Compound & Symmetry & System & Method & Remark & Result \\
\hline
monoclinic NaPb2NdTi4O12 & Pm & point defect Nb_Ti & an ML model of the study of a defect (r²SCAN, against HSE06's band edges, with one trapped carrier's self-interaction removed) & further charges may be stable & defect formation energy at mid-gap under the most favorable growth conditions 0.1 eV \\
orthorhombic MgBeTe2 & Pna2_1 & point defect Fe_Be & an ML model of the study of a defect (r²SCAN, against HSE06's band edges, with one trapped carrier's self-interaction removed) & further charges may be stable & defect formation energy at mid-gap under the most favorable growth conditions 0.5 eV \\
orthorhombic Cu2GeTeS2 & Imm2 & point defect Ni_Cu & an ML model of the study of a defect (r²SCAN, against HSE06's band edges) & further charges may be stable & defect formation energy at mid-gap under the most favorable growth conditions 0.7 eV \\
trigonal ordered Mg0.5Zn0.5Se & P3m1 & point defect Li_Mg, in the growth environment that most promotes this defect & ML-r²SCAN+rVV10 with HSE06 band edges & further charges may be stable & formation energy for EF in the middle of the band gap 0.1 eV \\
tetragonal LaAsS4 & I-4 & point defect S_As, in the growth environment that most promotes this defect & ML-r²SCAN+rVV10 with HSE06 band edges & further charges may be stable & formation energy for EF in the middle of the band gap 1.6 eV \\
SrMgV3S2N5 & P21/c & S on N's site, in the growth that favours it most & ML-r²SCAN with HSE06 band edges & further charges may be stable & formation energy for EF in the middle of the band gap 1.3 eV \\
tetragonal BeCN2 & I-42d & point defect H_i & an ML model of the study of a defect (r²SCAN, against HSE06's band edges) & further charges may be stable & defect formation energy at mid-gap under the most favorable growth conditions 2.2 eV \\
MgCdTe2 & Pmc21 & interstitial H, in the growth that favours it most & ML-r²SCAN+rVV10 with HSE06 band edges & further charges may be stable & formation energy for EF in the middle of the band gap 2.0 eV \\
tetragonal In2SnTe & I-42d & point defect Ca_In & an ML model of the study of a defect (r²SCAN+rVV10, against HSE06's band edges) & further charges may be stable & defect formation energy at mid-gap under the most favorable growth conditions 2.0 eV \\
InVO4 & P2/c & Mg on In's site, in the growth that favours it most & ML-r²SCAN with HSE06 band edges & further charges may be stable & formation energy for EF in the middle of the band gap 1.0 eV \\
monoclinic SrMgB2O5 & P2_1/c & point defect Li_Sr, in the growth environment that most promotes this defect & ML-r²SCAN with HSE06 band edges & further charges may be stable & formation energy for EF in the middle of the band gap 0.6 eV \\
tetragonal K2SrP4O12 & I-4 & point defect Rb_Sr, in the growth environment that most promotes this defect & ML-r²SCAN with HSE06 band edges & further charges may be stable & formation energy for EF in the middle of the band gap -0.6 eV \\
monoclinic Cu2CdSnTeSe3 & Cm & point defect As_Te, in the growth environment that most promotes this defect & ML-r²SCAN+rVV10 with HSE06 band edges & further charges may be stable & formation energy for EF in the middle of the band gap 0.8 eV \\
orthorhombic CaZrS3 & Pnma & point defect Sb_Zr, in the growth environment that most promotes this defect & ML-r²SCAN with HSE06 band edges & further charges may be stable & formation energy for EF in the middle of the band gap 0.7 eV \\
tetragonal SiS2 & I-42d & point defect Au_Si, in the growth environment that most promotes this defect & ML-r²SCAN with HSE06 band edges & further charges may be stable & formation energy for EF in the middle of the band gap 1.9 eV \\
AgCuCdSiTe4 & I-4, tetragonal & Cu-site Tm, in the growth that favours it most & ML-r²SCAN+rVV10 with HSE06 band edges & further charges may be stable & formation energy for EF in the middle of the band gap 2.8 eV \\